Predictions of a model fitted to DFT for possibly hypothetical materials.

According to ML-r2SCAN+rVV10 shifted to the HSE06 gap, HfSnO4 (space group I41/amd) has a direct absorption at 589 nm of 0.0 per μm.
According to ML-r2SCAN shifted to the HSE06 gap+SOC, C6H20Ag4N2O2Pb (space group P21/c) has a direct absorption at 589 nm of 0.1 per μm.
According to ML-r2SCAN+rVV10 shifted to the HSE06 gap, Cs2IrCl2F4 (space group Pmma) has a direct absorption at 589 nm of 0.1 per μm.
According to ML-r2SCAN+U shifted to the HSE06 gap, PrPaO4 (space group R-3m) has a direct absorption at 589 nm of 0.0 per μm.
According to ML-r2SCAN shifted to the HSE06 gap, Ca5Nb3SbO15 (space group P21) has a direct absorption at 589 nm of 0.0 per μm.
At the ML-r2SCAN shifted to the HSE06 gap level, Cs3Rh2IrSe6 (space group C2/m) shows a direct absorption at 589 nm of 8.6 per μm.
According to ML-r2SCAN shifted to the HSE06 gap, Ca3MgU2N6 (space group C2/m) has a direct absorption at 589 nm of 0.1 per μm.
At the ML-r2SCAN shifted to the HSE06 gap level, CsNbB2O6 (space group Pmn21) shows a direct absorption at 589 nm of 0.0 per μm.
At the ML-r2SCAN+U shifted to the HSE06 gap level, ZnMnFe4O8 (space group Pnna) shows a direct absorption at 589 nm of 0.1 per μm.
According to ML-r2SCAN+rVV10 shifted to the HSE06 gap, C12H22N6O10 (space group P-1) has a direct absorption at 589 nm of 0.0 per μm.
At the ML-r2SCAN+rVV10 shifted to the HSE06 gap level, Cs3PaS4 (space group Cmmm) shows a direct absorption at 589 nm of 0.0 per μm.
According to ML-r2SCAN shifted to the HSE06 gap, SrNdGaO4 (space group Pna21) has a direct absorption at 589 nm of 0.0 per μm.